We used a machine-learned model to estimate what the named method would give for every value below; these are not calculations or measurements. Some random noise has been added.

ML-estimated r²SCAN | GdSi<sub>2</sub> on Ge(001) with a single Al interstitial at the interface (remark: an idealized interface) | segregation energy (minimum dopant energy over interface sites minus its energy within the semiconductor) | -2.9 eV
The table lists the ML-estimated r²SCAN work of separation (relaxed, with the impurity staying on whichever surface gives the lower energy) for an interface holding 1.3e15 atoms/cm² of Al between Ta(110) and ZrN(001) (rock salt structure) (remark: not checked against measurements) as 1.7 J m⁻².
Applied to In substituting for Si at an interface site in the Mo/Si(111) stack (remark: an idealized interface), ML-estimated r²SCAN gives the interface segregation energy as about -1.3 eV.
The ML-estimated HSE06 result for the capture energy (drop in energy on adding one neutral interstitial to the neutral cluster) of a vacant site bordered by four Ga in substitutional positions in Si-I after capturing the Nb_i defect is 1.9 eV.
Based on ML-estimated HSE06, the binding energy (positive if they attract) (between neutral defects) for Mo on Zn's site next to interstitial H in ZnTe (F-43m) is estimated at 2.0 eV.
What does ML-estimated HSE06 give for the complex binding energy (energy cost of separating the pair) for neutral pair from neutral constituents of As on O's site next to interstitial F in cubic Sc2O3 (Ia-3)? about 1.0 eV.
Note that the ML-estimated r²SCAN work of separation (relaxed, with the impurity staying on whichever surface gives the lower energy) for Ca(111) on Al-terminated V<sub>2</sub>AlC(0001) (211 MAX structure) with S at 0.43 monolayer coverage where the two meet (remark: not checked against measurements) is 1.8 J m⁻².
The ML-estimated r2SCAN+rVV10 interfacial work of separation (both surfaces relaxed, impurity retained by the one that binds it more strongly) for Rh(001) deposited over an amount of N equivalent to 1/2 ML on AlF<sub>3</sub>(10-10) (rhombohedral trifluoride structure) (remark: this method failed a lab check: a work of adhesion's change between two substrates) is 0.42 J m⁻².
According to ML-estimated HSE06, the binding energy (positive if they attract) (between neutral defects) for the P-Mn pair (P$_\text{In}$–Mn$_\text{Ga}$) in monoclinic indium gallium zinc oxide (InGaZnO$_{4}$) (P2/m, atomically ordered alloy) equals about 0.6 eV.
The predicted binding energy E_b (energy released on pairing) for neutral pair from neutral constituents for the silver–lanthanum complex (Ag_i–La_Ge) in diamond-cubic germanium (Fd-3m), using ML-estimated HSE06, is 1.7 eV.
For reference, the ML-estimated HSE06 overall cluster binding energy (all species neutral, positive when more stable than the fully separated parts) for a dopant-vacancy complex of composition Bi3SeV in diamond cubic Si (Fd-3m) is about 8.29 eV.
Estimated binding energy (positive if they attract) (between neutral defects) for Br on Ge's site next to La on Si's site in zinc-blende SiGe (F-43m, an ordered alloy) (ML-estimated HSE06): 3.5 eV.
If ML-estimated HSE06 is used for P_O-H_i in ceria (CeO2) (Fm-3m), the resulting pair binding energy (> 0 is attractive) for neutral defects is about 3.1 eV.
With the ML-estimated HSE06 functional, the E<sub>b</sub> (neutral pair from neutral constituents, energy released on pairing) for a defect pair of a calcium substitutional and a nitrogen substitutional in Si works out to 2.73 eV.
In this work, the Eb (positive = bound) for neutral pair from neutral constituents for lithium incorporated on the germanium sublattice adjacent to vanadium incorporated on the germanium sublattice in zinc-blende Si0.5Ge0.5 (an ordered alloy) at the ML-estimated HSE06 level is about 1.47 eV.
Note that the ML-estimated r2SCAN+rVV10 relaxed work of separation for the interface between AgMg(110) and W<sub>2</sub>B(101) (CuAl2 structure) containing 8.2 S atoms per square nanometre (remark: this method has passed no lab check, and failed one on pairs that react) is 1.52 J m⁻².
The best-site segregation energy (interface minus semiconductor interior) for Ca<sub>5</sub>Ge<sub>3</sub> on SiGe(110) with an extra N atom between lattice sites at the interface (remark: an idealized interface), according to ML-estimated r²SCAN, is about -2.2 eV.
